Estimates for ideal, clean interfaces

## MnSb (101̄0) on top of Gd₂Ti₂O₇ (110)
ML-predicted r2SCAN+rVV10 results
remark: this method failed a lab check: work of separation
interfacial work of separation: 0.6 J m⁻²

## Ta₂AlC (0001) on top of Zr₂Ni (211)
ML-predicted r2SCAN+rVV10 results
interfacial work of separation: 4.6 J m⁻²

## Pm-3m FeRh(110) on Fm-3m NaCl(100)
ML-predicted r2SCAN+rVV10 results
remark: this method failed a lab check: work of separation
interfacial work of separation: 0.5 J m⁻²

## P63/mmc NbSe2(0001) on P42/mnm RuO2(100)
ML-predicted r2SCAN+rVV10 results
interfacial work of separation: 0.4 J m⁻²

## SiGe (110) on top of KYS₂ (101̄4)
ML-predicted r2SCAN+rVV10 results
interfacial work of separation: 0.7 J m⁻²

## ThSe (100) on top of GaAs (110)
ML-predicted r2SCAN+rVV10 results
remark: this method failed a lab check: work of separation
interfacial work of separation: 1.2 J m⁻²

## ZrIr₃ (100) on top of HfRu (111)
ML-predicted r2SCAN+rVV10 results
interfacial work of separation: 5 J m⁻²

## Hf₂S (0001) on top of SrNb₂O₆ (101)
ML-predicted r2SCAN+rVV10 results
remark: this method failed a lab check: work of separation
interfacial work of separation: 2.8 J m⁻²

## WC (101̄0) on top of HoTe (100)
ML-predicted r2SCAN+rVV10 results
interfacial work of separation: 2.1 J m⁻²

## P21/c SrBiO3(010) on F-43m AlSb(110)
ML-predicted r2SCAN+rVV10 results
interfacial work of separation: 2.3 J m⁻²

## Pt₂Si (100) on top of Cu₂HgSiTe₄ (001)
ML-predicted r2SCAN+rVV10 results
remark: this method failed a lab check: work of separation
interfacial work of separation: 1.2 J m⁻²

## P42/mnm SnO2(100) on Fm-3m Li3Sb(110)
ML-predicted r2SCAN+rVV10 results
interfacial work of separation: 1.9 J m⁻²

## P63/mmc Ti3AlC2(0001) on Pmn21 Cu3PSe4(110)
ML-predicted r2SCAN+rVV10 results
remark: this method failed a lab check: work of separation
interfacial work of separation: 3.4 J m⁻²

## Pt₂Si (101) on top of hexagonal Co (101̄0)
ML-predicted r2SCAN+rVV10 results
interfacial work of separation: 3.4 J m⁻²

## SrPd₅ (112̄1) on top of ZrTe₃ (001)
ML-predicted r2SCAN+rVV10 results
interfacial work of separation: 1.6 J m⁻²

## Pnma Na2S5(110) on Pnma LaInO3(100)
ML-predicted r2SCAN+rVV10 results
interfacial work of separation: 0.7 J m⁻²

## Ga (010) in contact with HfC (110)
ML-predicted r2SCAN+rVV10 results
remark: this method has passed no lab check, and failed one on pairs that react
interfacial work of separation: 3.1 J m⁻²

## Cu₃Ge (100) on top of Sn (100)
ML-predicted r2SCAN+rVV10 results
interfacial work of separation: 1.6 J m⁻²

## Mo₅Si₃ (101) on top of Nb₂O₅ (100)
ML-predicted r2SCAN+rVV10 results
remark: this method failed a lab check: work of separation
interfacial work of separation: 2 J m⁻²

## ScAl₃ (111) on top of SrMg (111)
ML-predicted r2SCAN+rVV10 results
interfacial work of separation: 1.8 J m⁻²

## Ti₃B₄ (001) on top of Ru (101̄0)
ML-predicted r2SCAN+rVV10 results
interfacial work of separation: 4.8 J m⁻²

## CuTe (001) on top of NdTe (100)
ML-predicted r2SCAN+rVV10 results
interfacial work of separation: 0.8 J m⁻²

## Fm-3m Li2S(111) on Pnma BaCl2(001)
ML-predicted r2SCAN+rVV10 results
interfacial work of separation: 0.4 J m⁻²

## P-62m TaN(11-20) on Pca21 PtGeSe(010)
ML-predicted r2SCAN+rVV10 results
remark: this method failed a lab check: work of separation
interfacial work of separation: 0.6 J m⁻²

## I4/mmm Ba3In2O6(001) on Fd-3m La2Hf2O7(110)
ML-predicted r2SCAN+rVV10 results
interfacial work of separation: 0.8 J m⁻²

## Ta₅Ge₃ (110) on top of CuSe₂ (010)
ML-predicted r2SCAN+rVV10 results
interfacial work of separation: 3.3 J m⁻²

## YNbO₄ (010) on top of GaP (110)
ML-predicted r2SCAN+rVV10 results
interfacial work of separation: 0.5 J m⁻²

## CaAg (001) on top of Ba₃P₂O₈ (0001)
ML-predicted r2SCAN+rVV10 results
remark: this method failed a lab check: work of separation
interfacial work of separation: 0.7 J m⁻²

## Ti₈C₅ (011̄2) on top of BaSnO₃ (110)
ML-predicted r2SCAN+rVV10 results
remark: this method failed a lab check: work of separation
interfacial work of separation: 3.9 J m⁻²

## P63/mmc RhTe(10-11) on R-3m NaHoS2(10-11)
ML-predicted r2SCAN+rVV10 results
remark: this method failed a lab check: work of separation
interfacial work of separation: 1.1 J m⁻²

## Ti₂N (111) on top of Zn (0001)
ML-predicted r2SCAN+rVV10 results
interfacial work of separation: 2.5 J m⁻²

## Cu₃Ge (100) on top of CaAg (010)
ML-predicted r2SCAN+rVV10 results
interfacial work of separation: 1.8 J m⁻²